ML estimates for known or invented materials.

ML-r2SCAN+rVV10 run on a-Si-Zr-Ta-O (cation ratio Si:Zr:Ta = 71:17:12) (remark: a learned potential made the glass) finished: modulus of elasticity = 67 GPa